ML-hybrid DFT (HSE06) gives La4B9 (#220) a predicted electronic band gap of 0.00 eV.
ML-r2SCAN+rVV10 predicts that a Zr (10-11) [P63/mmc]/PtGe2 (110) [Pnnm] junction (remark: this method failed a lab check) has a work of separation W_sep of 3.37 J/m².
ML-r2SCAN with HSE06 band edges predicts that a missing O atom (v_O) in WLa6O12 (#148) (in the growth that favours it most) (remark: further charges may be stable) has a formation energy with the Fermi level at midgap of -0.63 eV.
ML-DFT (r2SCAN) predicts that Y5Sb2Si2 (#64) has a plasma energy of 1.85 eV.
ML-DFT (r2SCAN) gives AlGaTa2 (#63) a plasma energy of 3.08 eV.
ML-hybrid DFT (HSE06) gives the (31-2) surface of Mn3ZnCoO12 (Cm) (from the bulk band edges) an ionisation energy of 8.87 eV.
an ML model of a dielectric-dependent hybrid with spin–orbit coupling gives the junction between NaTaO3 and CaSnO3, pseudomorphic on KTaO3(001) (remark: this method failed a lab check) a conduction band offset ΔEc (positive if lower in NaTaO3) of 0.16 eV.
ML-r2SCAN+U predicts that the oxygen–platinum anti-site defect pair in platinum dioxide (PtO2) (#136) (charge: 0) has an antisite pair formation energy (nearby sites) of 8.61 eV.
ML-r2SCAN+U gives NiC4O4·4H2O (#15) (remark: without LO-TO splitting) a highest-frequency Γ mode without LO–TO splitting of 3519 cm^-1.
ML-r2SCAN+rVV10 predicts that amorphous Si62Al38 oxynitride with 27% N (remark: a learned potential made the glass) has an E-modulus of 136 GPa.
ML-DFT (r2SCAN) predicts that glassy (Al2O3)0.331(Y2O3)0.282(SiO2)0.387 (remark: a learned potential made the glass) has an energy of formation per atom of -3.33 eV atom⁻¹.
ML-r2SCAN+rVV10 with HSE06 band edges gives a PdAs2 (100) [Pa-3]/GeAsSe (001) [Pnna] stack (remark: this method failed a lab check) an n-type barrier height of 0.86 eV.
ML-DFT (r2SCAN) gives Zr3Sc2V (#99) a shear modulus of 39.4 GPa.
ML-HSE06 with spin–orbit coupling predicts that the junction between InxGa1−xP (x = 0.1875) and In0.0625Al0.4375Ga0.5As, pseudomorphic on In0.1875Ga0.8125P(001) (remark: this method failed a lab check) has a conduction band offset ΔEc (positive if lower in In0.1875Ga0.8125P) of -0.09 eV.
ML-DFT (r2SCAN) predicts that the (211) surface of Tm3Ga2Ni3Sn (I4/mcm) has a work function of 3.73 eV.
ML-DFT (PBEsol) predicts that the (110) Fe25La2P12 surface (#55) has a specific surface energy of 2.27 J/m².
ML-r2SCAN+rVV10 predicts that SnCdNa2TeSe3 (#10) (remark: without LO-TO splitting) has a highest-frequency Γ mode without LO–TO splitting of 241 cm^-1.
ML-DD-r2SCANH with spin-orbit coupling gives rubidium pentafluoroantimonate (Rb2SbF5) (#63) a predicted electronic band gap of 8.60 eV.
an ML model of a dielectric-dependent hybrid with spin–orbit coupling gives the junction between β-(InxGa1−x)2O3 (x = 0.25) and β-Al0.25In0.25Ga1.5O3, pseudomorphic on β-In0.25Ga1.75O3(−201) (remark: this method failed a lab check) a conduction band offset ΔEc (positive if lower in β-In0.5Ga1.5O3) of 0.21 eV.
ML-DFT (r2SCAN) gives the (11-20) Sm4Ba3O9 surface (#146) a specific surface energy of 0.99 J/m².
ML-DFT (r2SCAN) predicts that Be at infinite dilution in gold (Au) has a solution energy referenced to the solute's elemental chemical potential of -0.02 eV.
an ML model of a dielectric-dependent hybrid with spin–orbit coupling gives the junction between β-AlInxGa1−xO3 (x = 0.5) and β-(AlxGa1−x)2O3 (x = 0.75), pseudomorphic on β-Al0.75Ga1.25O3(−201) (remark: this method failed a lab check) a valence band offset ΔEv (positive if lower in β-Al1.5Ga0.5O3) of 0.72 eV.
ML-DFT (r2SCAN) gives Ru3Nb on amorphous HfSiO4 (remark: a learned potential made the glass; this method failed a lab check) an eWF of 4.42 eV.
ML-r2SCAN+rVV10 predicts that RuY3Sb6 (#4) has a shear modulus of 37.6 GPa.
ML-HSE06 with spin-orbit coupling where it matters, over all directions predicts that BAl4As5 (R3m) has an electron band mass of 0.34 m₀.
ML-r2SCAN+rVV10 with HSE06 band edges gives InP (110) [F-43m] with a PrOBr (001) [P4/nmm] overlayer, coincidence cell 2 (remark: 4f levels left out) a valence band offset ΔEv (positive if lower in InP) of -2.29 eV.
ML-r2SCAN+rVV10 predicts that amorphous Ta69La26Ge5 oxide (remark: a learned potential made the glass) has an E-modulus of 85 GPa.
ML-r2SCAN+rVV10 with HSE06 band edges gives a PtSe2 (0001) [P-3m1]/BaNiO3 (10-10) [P63/mmc] stack (remark: this method failed a lab check) an n-type barrier height of 1.81 eV.
ML-HSE06 with spin–orbit coupling predicts that Al0.75Ga0.25N0.0625P0.9375/In0.1875Ga0.8125As0.6875Sb0.3125 on InP(001) (remark: this method failed a lab check) has a conduction band offset ΔEc (positive if lower in Al0.75Ga0.25N0.0625P0.9375) of -0.07 eV.
ML-HSE06 with spin–orbit coupling gives In0.25Al0.75As0.1875P0.8125/AlAs0.6875P0.3125 on GaAs(110) (remark: this method failed a lab check) a conduction band offset ΔEc (positive if lower in In0.25Al0.75As0.1875P0.8125) of -0.02 eV.
ML-hybrid DFT (HSE06) predicts that BaNiSe2O6 (#15) has a predicted electronic band gap of 4.60 eV.
ML-DFT (r2SCAN) predicts that CaY4CdO8 (P63) (at 300 K) has a lattice contribution to thermal conductivity in the isotopically pure limit of 5.0 W/(m K).